Values estimated by a neural network for possibly hypothetical materials (not simulated directly):

At the ML-r2SCAN+rVV10 level, Os(0001) on HfSiO4(101) (zircon structure) (remark: this method failed a lab check) shows a W_sep of 1.25 J m⁻².

According to ML-r2SCAN+rVV10, vanadium(110) bonded to gallium phosphate (01−12) (remark: this method failed a lab check) has a W_sep of 2.61 J m⁻².